Estimates from a network trained on simulations.

A neutral single vacancy (VFe) in iron (Fe) (space group P6_3/mmc) (Fe-rich) was studied in ML-r2SCAN, where its defect formation enthalpy ΔHf equals 1.51 eV.